Rough figures, taken from calculations and perturbed at random

| Compound | Space group | System | Method | Remark | Result |
|---|---|---|---|---|---|
| InP | F-43m | titanium hopping via vacancies, zinc-blende, on In's site, paired with a vacancy of In, charge -2 | approximate r2SCAN | - | long-range migration barrier (in all three dimensions) 1.95 eV |
| YF3 | Pnma | Ta migration by the interstitial mechanism, orthorhombic, charge +5 | approximate r2SCAN | The lowest form's or the saddle's largest moves, in the smaller cell and then in HSE06, add up to over 0.8 Å, so HSE06's value is less sure | migration barrier (along [0 1 0]) 1.61 eV |
| InGaZnO4 | - | -1 state of N(i), ordered crystalline | approximate HSE06 | - | kinetic barrier to long-range diffusion (along [0 1 0]) 1.11 eV |
| SnO | P4/nmm | Cl migration by the vacancy mechanism, tetragonal, on O's site, paired with a vacancy of O, charge +3 | approximate r2SCAN | The lowest form's or the saddle's largest moves, in the smaller cell and then in HSE06, add up to over 0.8 Å, so HSE06's value is less sure | energy barrier for diffusion (excluding formation) (within the (0 0 1) plane) 1.05 eV |
| Pt | Fm-3m | B migration by the interstitial mechanism, fcc | approximate r2SCAN | - | energy barrier for diffusion (excluding formation) (in all three dimensions) 1.22 eV |
| SiGe | F-43m | diffusing Br interstitials, q = +1, ordered zinc-blende | approximate r2SCAN | At the highest saddle the closed shell isn't the lowest electronic state | migration barrier (in all three dimensions) 1.97 eV |
| AlAs | F-43m | Fe migration by the interstitial mechanism, zinc-blende, charge +1, unpaired electrons: 3 | approximate r2SCAN | - | migration barrier (in all three dimensions) 0.74 eV |
| Si2N2O | Cmc21 | mobile interstitial P in charge state -1, orthorhombic | approximate r2SCAN | - | long-range migration barrier (along [0 0 1]) 1.15 eV |
| MgO | Fm-3m | vanadium migration by the interstitial mechanism, rock-salt, charge +2, unpaired electrons: 3 | approximate r2SCAN | In r2SCAN a form with the displaced host atom further from the guest, or the host further rearranged, lies up to 0.2 eV below the lowest compact form | Em (3D) 1.07 eV |
| InGaAs2 | P-4m2 | +1 state of the P_As-V_As pair, ordered zinc-blende | approximate HSE06 | - | migration barrier (within the (0 0 1) plane) 3.25 eV |
| BN | - | interstitial Hf carrying total charge +4, zinc-blende | approximate r2SCAN | - | migration enthalpy (in all three dimensions) 3.95 eV |
| rutile TiO2 | - | Cl_O-V_O pair carrying total charge +3 | approximate r2SCAN | - | long-range migration barrier (in all three dimensions) 1.63 eV |
| rutile SnO2 | - | interstitial Zr atom in charge state +4 | approximate r2SCAN | - | energy barrier for diffusion (excluding formation) (along [0 0 1]) 1.14 eV |
| HfSiO4 | I41/amd | Ge migration by the interstitial mechanism, zircon-type, charge 0 | approximate HSE06 | The lowest form's or the saddle's largest moves, in the smaller cell and then in HSE06, add up to over 0.8 Å, so HSE06's value is less sure | hopping barrier for long-range diffusion (along [0 0 1]) 0.71 eV |
| ZnSe | F-43m | Si migration by the interstitial mechanism, zinc-blende, charge +2 | approximate r2SCAN | - | migration barrier (in all three dimensions) 0.58 eV |
| CaF2 | Fm-3m | Pd migration by the interstitial mechanism, fluorite-type, charge 0 | approximate r2SCAN | - | diffusion barrier (in all three dimensions) 0.71 eV |
| tetragonal ZrO2 | - | B atom at an interstitial site with charge +3 | approximate HSE06 | With this defect the whole of the smaller supercell can distort from the tetragonal structure, and fall in r2SCAN by 0.2 eV | migration enthalpy (within the (0 0 1) plane) 1.18 eV |
| LaAlO3 | R-3c | -1 state of interstitial As, rhombohedral | approximate r2SCAN | r2SCAN's barrier changed by -0.35 eV from the smaller supercell to the larger, so it may not be converged in the cell's size | activation energy for migration (in all three dimensions) 0.85 eV |
| α-quartz SiO2 | - | Ag interstitial carrying total charge +1 | approximate r2SCAN | - | long-range migration barrier (along [0 0 1]) 0.13 eV |
| ZnTe | F-43m | interstitial N diffusion, zinc-blende, charge -1 | approximate HSE06 | The final single points moved r2SCAN's barrier by +0.13 eV, so it depends on the k-points, or on which electronic state a run finds | migration enthalpy (in all three dimensions) 0.58 eV |
| GaP | - | Ar(i) with charge 0, zinc-blende | approximate HSE06 | - | long-range migration barrier (in all three dimensions) 1.15 eV |
| Si | - | Na(i) [+1], diamond-cubic | approximate r2SCAN | - | diffusion barrier (in all three dimensions) 1.16 eV |
| SiC | F-43m | interstitial Cl diffusion, 3C, charge +1 | approximate HSE06 | - | migration barrier (in all three dimensions) 1.72 eV |
| Al2O3 | R-3c | interstitial P diffusion, corundum, charge -1 | approximate HSE06 | - | migration barrier (in all three dimensions) 0.94 eV |